Estimated by a model fitted to DFT

With ML-predicted r2SCAN+rVV10, we obtain for a film of LaNi2(110) [Fd-3m] on Ti2AlC(0001) [P63/mmc] a work of separation (WoS) of 3.59 J/m2. With ML-predicted r2SCAN+rVV10, we obtain for Zr-terminated SrZrO3(010) with a Ru(0001) overlayer (remark: this method failed a lab check: a work of adhesion's change between two substrates) an interfacial cleavage energy of 1.7 J/m2.